{"formula": "Y6GaSe2S3", "sg": "C2/m", "xc": "ML-DFT-r2SCAN", "reflectivity for light of wavelength 633 nm [%]": 40.9}
{"formula": "Sc12Bi4Te3Au3S2", "sg": "P2/m, #10", "xc": "ML-DFT-r2SCAN", "reflectivity for light of wavelength 633 nm [%]": 40.4}
{"formula": "ScCu8Mn4", "sg": "I4/mmm, #139", "xc": "ML-DFT-r2SCAN", "reflectivity for light of wavelength 633 nm [%]": 57.2}
{"formula": "Fe2Pd9Mg", "sg": "P4/mmm", "xc": "ML-DFT-r2SCAN", "reflectivity for light of wavelength 633 nm [%]": 68.0}
{"formula": "Ta3Nb2W4", "sg": "P-6m2", "xc": "ML-DFT-r2SCAN", "reflectivity for light of wavelength 633 nm [%]": 56.7}
{"formula": "MgScNb2N4", "sg": "P2/m, #10", "xc": "ML-DFT-r2SCAN", "reflectivity for light of wavelength 633 nm [%]": 51.8}
{"formula": "ThCd2", "sg": "P6/mmm", "xc": "ML-DFT-r2SCAN", "reflectivity for light of wavelength 633 nm [%]": 69.6}
{"formula": "Sc3AsSe2", "sg": "Immm, #71", "xc": "ML-DFT-r2SCAN", "reflectivity for light of wavelength 633 nm [%]": 15.7}
{"formula": "Nb3V2Se5S5", "sg": "P-1", "xc": "ML-DFT-r2SCAN", "reflectivity for light of wavelength 633 nm [%]": 36.1}
{"formula": "Y3Cu2Si9Ag6Rh4", "sg": "P1, #1", "xc": "ML-DFT-r2SCAN", "reflectivity for light of wavelength 633 nm [%]": 50.8}
{"formula": "HfRuPt4Zn2", "sg": "P4/mmm", "xc": "ML-DFT-r2SCAN", "reflectivity for light of wavelength 633 nm [%]": 57.2}
{"formula": "Ta3VRu2", "sg": "Immm", "xc": "ML-DFT-r2SCAN", "reflectivity for light of wavelength 633 nm [%]": 61.1}
{"formula": "Ni4RuCu", "sg": "P4/mmm, #123", "xc": "ML-DFT-r2SCAN", "reflectivity for light of wavelength 633 nm [%]": 72.4}
{"formula": "Sr2NiIr3As4", "sg": "P-4m2, #115", "xc": "ML-DFT-r2SCAN", "reflectivity for light of wavelength 633 nm [%]": 52.2}
{"formula": "La6Ga5Sn7", "sg": "Cmcm, #63", "xc": "ML-DFT-r2SCAN", "reflectivity for light of wavelength 633 nm [%]": 56.8}
{"formula": "Mg2V3InCo24Rh", "sg": "P4/mmm, #123", "xc": "ML-DFT-r2SCAN", "reflectivity for light of wavelength 633 nm [%]": 65.4}
{"formula": "Ti3GaB2", "sg": "P63/mmc, #194", "xc": "ML-DFT-r2SCAN", "reflectivity for light of wavelength 633 nm [%]": 49.4}
{"formula": "Sn5AsSe4", "sg": "I4/m, #87", "xc": "ML-r2SCAN+rVV10", "reflectivity for light of wavelength 633 nm [%]": 64.5}
{"formula": "La4IrLi2In", "sg": "R-3m, #166", "xc": "ML-DFT-r2SCAN", "reflectivity for light of wavelength 633 nm [%]": 54.0}
{"formula": "Ca2ZnCuPd2", "sg": "Pnma", "xc": "ML-DFT-r2SCAN", "reflectivity for light of wavelength 633 nm [%]": 61.2}
{"formula": "VWMgIr", "sg": "Pmmm, #47", "xc": "ML-DFT-r2SCAN", "reflectivity for light of wavelength 633 nm [%]": 60.1}
{"formula": "ThRu2CP", "sg": "Cmcm, #63", "xc": "ML-DFT-r2SCAN", "reflectivity for light of wavelength 633 nm [%]": 50.2}
{"formula": "Ni3In2Ge", "sg": "Cmmm, #65", "xc": "ML-DFT-r2SCAN", "reflectivity for light of wavelength 633 nm [%]": 54.4}
{"formula": "TiZr2Ni9", "sg": "P4/mmm, #123", "xc": "ML-DFT-r2SCAN", "reflectivity for light of wavelength 633 nm [%]": 64.7}